| Crystal | Theory | Remark | Hole barrier from the first layer into the second [eV] |
|---|---|---|---|
| SrSn0.5Ti0.5O3/PbTiO3 on PbTiO3(001) | an ML model of a dielectric-dependent hybrid+SOC | this method failed a lab check | -1.5 |